{"compound": "ZnHf3O7", "space_group": "R-3", "method": "ML-r2SCAN+U shifted to the HSE06 gap", "refractive index at 589 nm": 2.08}
{"compound": "trigonal Li₂PdBr₆", "space_group": "No. 162", "method": "ML-r2SCAN shifted to the HSE06 gap + SOC", "refractive index at 589 nm": 3.04}
{"compound": "monoclinic Sr₂FeTaO₆", "space_group": "No. 11", "method": "ML-r2SCAN+U shifted to the HSE06 gap", "refractive index at 589 nm": 2.16}
{"compound": "monoclinic C₁₈H₁₇IAs₂O₂", "space_group": "No. 4", "method": "ML-r2SCAN+rVV10 shifted to the HSE06 gap", "refractive index at 589 nm": 1.94}
{"compound": "rhombohedral Na₂AgYCl₆", "space_group": "No. 146", "method": "ML-r2SCAN+rVV10 shifted to the HSE06 gap", "refractive index at 589 nm": 1.75}
{"compound": "triclinic C₂₆H₂₄Cl₆I₂N₂", "space_group": "No. 2", "method": "ML-r2SCAN+rVV10 shifted to the HSE06 gap", "refractive index at 589 nm": 1.93}
{"compound": "monoclinic VIrO₄", "space_group": "No. 14", "method": "ML-r2SCAN+U+rVV10 shifted to the HSE06 gap", "refractive index at 589 nm": 3.29}
{"compound": "triclinic La₅Si₂O₈(SeO₃)₃F", "space_group": "No. 2", "method": "ML-r2SCAN shifted to the HSE06 gap", "refractive index at 589 nm": 1.89}
{"compound": "rhombohedral Lu₂TeS₂", "space_group": "No. 166", "method": "ML-r2SCAN+rVV10 shifted to the HSE06 gap", "refractive index at 589 nm": 2.76}
{"compound": "monoclinic Cs₂CeO₃", "space_group": "No. 12", "method": "ML-r2SCAN shifted to the HSE06 gap", "refractive index at 589 nm": 2.01}
{"compound": "lapieite (CuNiSbS₃)", "method": "ML-r2SCAN shifted to the HSE06 gap", "refractive index at 589 nm": 4.60}
{"compound": "monoclinic Sc₂Si₇Sn₁₄Te₂S₂₉", "space_group": "No. 4", "method": "ML-r2SCAN+rVV10 shifted to the HSE06 gap", "refractive index at 589 nm": 3.25}
{"compound": "trigonal La₃Al₅ZrO₁₄", "space_group": "No. 150", "method": "ML-r2SCAN shifted to the HSE06 gap", "refractive index at 589 nm": 1.86}
{"compound": "triclinic C₂₆H₃₂N₂", "space_group": "No. 2", "method": "ML-r2SCAN+rVV10 shifted to the HSE06 gap", "refractive index at 589 nm": 1.81}
{"compound": "KTlCa2Br6", "space_group": "R3", "method": "ML-r2SCAN+rVV10 shifted to the HSE06 gap", "refractive index at 589 nm": 1.84}
{"compound": "rhombohedral Ba₆SbP₃", "space_group": "No. 146", "method": "ML-r2SCAN+rVV10 shifted to the HSE06 gap", "refractive index at 589 nm": 3.41}